Estimated by a model fitted to DFT

According to estimated r2SCAN+rVV10, ruthenium(10-11)/rubidium tetrafluoroaluminate (100) (remark: this method failed a lab check: work of separation) has a work of separation of 0.52 J/m².